GaSb/In₀.₂₅Al₀.₆₂₅Ga₀.₁₂₅As₀.₃₁₂₅Sb₀.₆₈₇₅ heterojunction, coherently strained to (110)-oriented Zn₀.₅Cd₀.₅Te by ML-HSE06+SOC (remark: this method failed a lab check) -> band offset CBM(In₀.₂₅Al₀.₆₂₅Ga₀.₁₂₅As₀.₃₁₂₅Sb₀.₆₈₇₅) − CBM(GaSb) 0.2 eV
In0.625Al0.25Ga0.125P/In0.1875Al0.8125P on In0.375Al0.625As(001) by ML-HSE06+SOC (remark: this method failed a lab check) -> band offset CBM(In₀.₁₈₇₅Al₀.₈₁₂₅P) − CBM(In₀.₆₂₅Al₀.₂₅Ga₀.₁₂₅P) -0.3 eV
AlGaN (18.75% Al)/InAlN (25% In) heterojunction, coherently strained to (101̄0)-oriented Al₀.₆₂₅Ga₀.₃₇₅N by ML-HSE06+SOC (remark: this method failed a lab check) -> band offset CBM(In₀.₂₅Al₀.₇₅N) − CBM(Al₀.₁₈₇₅Ga₀.₈₁₂₅N) -0.2 eV
In₀.₁₂₅Al₀.₆₈₇₅Ga₀.₁₈₇₅N/AlGaN (75% Al) heterojunction, coherently strained to (0001)-oriented Mg₀.₃₁₂₅Zn₀.₆₈₇₅O by ML-HSE06+SOC (remark: this method failed a lab check) -> band offset CBM(Al₀.₇₅Ga₀.₂₅N) − CBM(In₀.₁₂₅Al₀.₆₈₇₅Ga₀.₁₈₇₅N) 0.5 eV